- NbCu6Ti (P4/mmm): ML-r2SCAN meta-GGA shear modulus 54 GPa
- Na2Pt4O9 (I-43m): ML-HSE06 hybrid DFT predicted band gap 2.60 eV
- β-Al1.5Ga0.5O3/β-Al0.75In0.5Ga0.75O3 on β-Ga2O3(010): an ML model of a dielectric-dependent hybrid with spin–orbit coupling (remark: this method failed a lab check) hole barrier from the first layer into the second -0.17 eV
- (110) C20H12N2O8 surface (P-1): ML-r2SCAN meta-GGA surface energy 0.10 J/m2
- NbTi2O6 (P-1): ML-r2SCAN+U mean electron mass 2.9 m_e
- hexagonal Tc(10-11) deposited on tetragonal Cu2HgGeS4(110): ML-r2SCAN+rVV10 (remark: this method failed a lab check) work of separation 2.88 J/m²
- Pnma SrHfO3(001) on P4mm BaTiO3(100): ML-r2SCAN+rVV10 (remark: this method failed a lab check) work of separation 2.39 J/m²
- Fe3Se4S2 (Pm), (012) surface: ML-r2SCAN meta-GGA adsorption energy of CO by r2SCAN -1.64 eV
- largely disordered La/a-HfSiO4 interface, with 7 O/nm² at the interface: ML-r2SCAN meta-GGA (remark: a learned potential made the glass) unrelaxed work of separation 2.92 J/m²
- ScNiRuSi2 (I-4m2), Ru and Ni on each other's sites, charge: 0: ML-r2SCAN meta-GGA energy to exchange two nearby atoms 0.17 eV
- (130) CaPtGa2 surface (Cmcm): ML-r2SCAN meta-GGA work function 3.68 eV
- cubic LaPb3(100)/spinel Mg2GeO4(110) Schottky contact: ML-r2SCAN+rVV10 with HSE06 band edges (remark: this method failed a lab check) electron barrier 1.41 eV